Output of a DFT surrogate for materials that may not exist (not first-principles results).

[ML-r²SCAN with HSE06 band edges] SiP2O7 (space group P63/m), interstitial H, in the growth that favours it most (remark: further charges may be stable): E_form at the VBM (q = 0) = 3.2 eV
[ML-r²SCAN+rVV10 with HSE06 band edges] tetragonal CuAl₂(110)/cubic CdSe(100) Schottky contact (remark: this method failed a lab check): Schottky barrier Φp = 1.3 eV